Q: What does ML-r²SCAN give for As₃CaGe₂Mn₂Pd₁₁ (P4mm, tetragonal)?
A: The ρ × λ (best axis) is 17 ×10⁻¹⁶ Ω m².

Q: What does ML-r²SCAN give for Al₃Hf₂NiRh₂Zr (Amm2, orthorhombic)?
A: The ρ × λ (best axis) is 8 ×10⁻¹⁶ Ω m².

Task: estimate the ML-r²SCAN result for Au₆Mo₂₆Pd₅Zn₂ (P222₁, orthorhombic).
Answer: ρ × λ (best axis) 12 ×10⁻¹⁶ Ω m²

Q: What does ML-r²SCAN give for Co₂FePt (I-4m2, tetragonal)?
A: The ρ × λ (best axis) is 8 ×10⁻¹⁶ Ω m².

Task: estimate the ML-r²SCAN result for Co₆Ge₆Ta (P6/mmm, hexagonal).
Answer: ρ × λ (best axis) 12 ×10⁻¹⁶ Ω m²

Q: What does ML-r²SCAN give for Cu₂FeGa₄Sr (R-3m, rhombohedral)?
A: The ρ × λ (best axis) is 14 ×10⁻¹⁶ Ω m².

Task: estimate the ML-r²SCAN result for AlNiRuZr (P4mm, tetragonal).
Answer: ρ × λ (best axis) 12 ×10⁻¹⁶ Ω m²

Task: estimate the ML-r²SCAN result for ZnGa2Sn2 (P4/mbm).
Answer: ρ × λ (best axis) 9 ×10⁻¹⁶ Ω m²

Task: estimate the ML-r²SCAN result for Al₆Au₂Pt (P-3m1, trigonal).
Answer: ρ × λ (best axis) 9 ×10⁻¹⁶ Ω m²

Q: What does ML-r²SCAN give for BaGe₆Pd₂ (Immm, orthorhombic)?
A: The ρ × λ (best axis) is 16 ×10⁻¹⁶ Ω m².

Task: estimate the ML-r²SCAN result for CoGaNiY₂ (Imm2, orthorhombic).
Answer: ρ × λ (best axis) 11 ×10⁻¹⁶ Ω m²

Task: estimate the ML-r²SCAN result for As₂NiRhTi₂ (P-4m2, tetragonal).
Answer: ρ × λ (best axis) 19 ×10⁻¹⁶ Ω m²